Estimates, from a fitted model

# ML-estimated lattice thermal conductivity [W/m·K]; ML-estimated Debye θ [K]; ML-estimated melting point [K]; ML-estimated formation enthalpy per atom [eV per atom]; ML-estimated atomic volume [Å³/atom]
AgSe: 0.62 150 870 -0.10 22.7
LiAl2Ru: 10.1 460 1600 -0.50 13.61
Eu11Cd6Sb12: 0.54 190 1400 -1.0 30.9
Re3MoSe3S5: 18.3 250 1500 -0.63 18.78
Fe0.18Rh0.82Sb2: 3.73 290 1200 -0.32 21.7
Cu2.214Zn0.935O1.019Se3.3Mo0.7: 1.98 220 1100 -0.64 20.3
DyCo4Si: 8.1 390 1700 -0.43 13.61
Mg3SbAs: 1.63 290 1400 -0.63 23.8